{"compound": "BAs", "space_group": "F-43m", "system": "interstitial As", "method": "ML-DFT-HSE06", "remark": "further charges may be stable", "(0/+) thermodynamic transition level above the valence band edge [eV]": 0.46}